* PdEu₂SrO₅ in P4/mbm, No. 127, vanadium atom occupying a palladium lattice site, at the defect's most favorable μ limit: ML-r²SCAN with HSE06 band edges (remark: further charges may be stable) defect formation energy at the valence band maximum (q = -1) 6.46 eV
* Ca₄YO₁₀B₃ in Cm, No. 8, tantalum atom occupying a calcium lattice site, at the defect's most favorable μ limit: ML-r²SCAN with HSE06 band edges (remark: further charges may be stable) defect formation energy at the valence band maximum (q = -1) 8.97 eV
* BaTe₃ in P4̄2₁m, No. 113, oxygen atom occupying a tellurium lattice site, at the defect's most favorable μ limit: ML-r²SCAN+rVV10 with HSE06 band edges (remark: further charges may be stable) defect formation energy at the valence band maximum (q = -1) 2.83 eV
* Ti₄ZrBa₅O₁₅ in Cmm2, No. 35, hydrogen interstitial, at the defect's most favorable μ limit: ML-r²SCAN with HSE06 band edges (remark: further charges may be stable) defect formation energy at the valence band maximum (q = -1) 5.43 eV
* AlGa₇As₈ in F4̄3m, No. 216, silicon atom occupying an aluminum lattice site, at the defect's most favorable μ limit: ML-r²SCAN with HSE06 band edges (remark: further charges may be stable) defect formation energy at the valence band maximum (q = -1) 3.20 eV
* In₂Zn₃Se₆ in R3, No. 146, rhodium atom occupying a zinc lattice site, at the defect's most favorable μ limit: ML-r²SCAN+rVV10 with HSE06 band edges (remark: further charges may be stable) defect formation energy at the valence band maximum (q = -1) 2.83 eV
* Ag5Pr4Hf4O16F in I-4, P on O's site, in the growth that favours it most: ML-r²SCAN with HSE06 band edges (remark: further charges may be stable) defect formation energy at the valence band maximum (q = -1) 8.23 eV
* InCuGeSe₄ in I4̄, No. 82, hydrogen interstitial, at the defect's most favorable μ limit: ML-r²SCAN+rVV10 with HSE06 band edges (remark: further charges may be stable) defect formation energy at the valence band maximum (q = -1) 3.05 eV